README: all listed values are machine-learned estimates of what the stated method would give and should not be cited as calculations or measurements. Some random noise has been added.

System: an interface holding 0.55 ML of silicon between Cu(111) and orthorhombic perovskite-structured LaGaO3(100) (remark: this method failed a lab check: a work of adhesion's change between two substrates); functional: ML-estimated r2SCAN+rVV10; interfacial work of separation: 1.6 J m⁻².
Result for TiN(001) deposited over 3.7e14 atoms/cm² of chlorine on rhombohedral perovskite-structured LaAlO3(11-20) (remark: not checked against measurements), ML-estimated DFT (r2SCAN) level, relaxed separation energy per unit area: about 0.44 J m⁻².
The ML-estimated DFT (r2SCAN) work of adhesion (energy per area to part the interface into relaxed surfaces, leaving the impurity where the energy is lower) for a layer of Sb(0001) on a substrate of TaN(10-11) (ε-TaN type) with an amount of sulfur equivalent to 2.14 ML sandwiched between them (remark: not checked against measurements) is 0.5 J m⁻².
According to ML-estimated r2SCAN+rVV10, the relaxed separation work (lower of the values for leaving the impurity on the film or on the substrate) for lithium metasilicate-structured Li2SiO3(100) covered first with nitrogen at a dose of 6.0e14 cm^-2 and then with Ir(001) (remark: this method failed a lab check: a work of adhesion's change between two substrates) equals 0.59 J m⁻².
Next is an interface holding chlorine at 12.4 atoms per nm² between Ag(001) and rock salt-structured TiN(001) (remark: this method has passed no lab check, and failed one on pairs that react), where ML-estimated r2SCAN+rVV10 puts the interfacial work of separation (both surfaces relaxed, impurity retained by the one that binds it more strongly) at about 1.6 J m⁻².
Our ML-estimated r2SCAN+rVV10 estimate of the work of separation for Pt3Sn(111) on rock salt-structured TiC(001) with nitrogen at a coverage of 0.90 ML trapped beneath the film (remark: this method has passed no lab check, and failed one on pairs that react) is 0.8 J m⁻².
The ML-estimated DFT (r2SCAN) data give the relaxed work of separation (cost per unit area of detaching the film, with the impurity on the more favourable face) for the CuPd(110)/β-YF3-structured YF3(001) junction incorporating 1.0e15 atoms/cm² of hydrogen (remark: not checked against measurements) as 0.4 J m⁻².
Note that the ML-estimated r2SCAN+rVV10 relaxed adhesion energy (work per area to split the interface, minimized over which surface keeps the impurity) for the interface between Sr(111) and TaN-terminated ε-Fe2N-structured Ta2N(-12-11) containing 4.9 atoms of silicon per square nanometre (remark: this method has passed no lab check, and failed one on pairs that react) is about 2.4 J m⁻².
For the Cd(0001)-on-B-terminated aluminium diboride-structured HfB2(0001) interface carrying nitrogen at a coverage of 1/3 ML (remark: not checked against measurements), ML-estimated DFT (r2SCAN) gives the interfacial work of separation (both surfaces relaxed, impurity retained by the one that binds it more strongly) as about 0.8 J m⁻².
The predicted relaxed work of separation (cost per unit area of detaching the film, with the impurity on the more favourable face) for the Cr(110)/HfO2(111) (baddeleyite type) interface with sulfur at 0.38 monolayer coverage (remark: this method failed a lab check: a work of adhesion's change between two substrates), using ML-estimated r2SCAN+rVV10, is about 0.60 J m⁻².
Turning to the Sn(100)/MoSi-terminated A15-structured Mo3Si(001) boundary decorated with 8.4 hydrogen atoms per square nanometre (remark: this method has passed no lab check, and failed one on pairs that react), the ML-estimated r2SCAN+rVV10 relaxed interfacial work of separation amounts to 0.8 J m⁻².
Note on spinel-structured MgGa2O4(001) coated with Pt(111), with oxygen at a dose of 4.3e14 cm^-2 at the boundary (remark: this method failed a lab check: a work of adhesion's change between two substrates): relaxed separation work (lower of the values for leaving the impurity on the film or on the substrate) with ML-estimated r2SCAN+rVV10 is 0.6 J m⁻².
Estimated work of separation (relaxed, with the impurity staying on whichever surface gives the lower energy) for AgMg(110) on rutile-structured IrO2(100) with hydrogen at 4.7 atoms per nm² where the two meet (remark: this method has passed no lab check, and failed one on pairs that react) (ML-estimated r2SCAN+rVV10): 3.25 J m⁻².
As for a layer of In(101) on a substrate of Mn5Si3-structured Ti5Si3(10-10) with nitrogen at a dose of 9.7e14 cm^-2 sandwiched between them (remark: this method has passed no lab check, and failed one on pairs that react), the relaxed work of separation (cost per unit area of detaching the film, with the impurity on the more favourable face) with ML-estimated r2SCAN+rVV10 comes out at 1.0 J m⁻².
